* Ag2SnTe2S (Cmc21), interstitial Al: ML-r²SCAN+rVV10, against HSE06's band edges defect's deepest level, from the nearer band edge 0.210 eV
* wurtzite-derived zinc titanium nitride, indium atom occupying a titanium lattice site (In_Ti): ML-r²SCAN, against HSE06's band edges defect's deepest level, from the nearer band edge 0.478 eV